{"formula": "MgBe3GeBi8Pd3", "sg": "No. 12", "xc": "ML-revTPSS", "predicted band gap [eV]": 0.00}